| compound | functional | remark | energy per unit area required to separate the layers [J m-2] |
|---|---|---|---|
| bilayer of RbCa₅Cl₁₁ | ML-r²SCAN+rVV10 | this method failed a lab check | 0.241 |
| bilayer Mg(OH)2 | ML-r²SCAN+rVV10 | this method failed a lab check | 0.553 |
| bilayer of CuCN₂H₃ | ML-r²SCAN+rVV10 | this method failed a lab check | 0.352 |
| bilayer FeTeSe | ML-r²SCAN+rVV10 | this method failed a lab check | 0.443 |
| bilayer of MnTiSe₃ | ML-r²SCAN+rVV10 | this method failed a lab check | 0.336 |
| bilayer of I₂O₃ | ML-r²SCAN+rVV10 | this method failed a lab check | 0.482 |
| bilayer of GeNb₂Te₄ | ML-r²SCAN+rVV10 | this method failed a lab check | 0.331 |
| bilayer of Pd₂AsSe₂ | ML-r²SCAN+rVV10 | this method failed a lab check | 0.506 |